Surrogate-model predictions

ML-predicted r2SCAN+rVV10 predicts that hexagonal VB₂ (101̄2) on orthorhombic Cr₃C₂ (001) has a work of separation (WoS) of 4.86 J/m².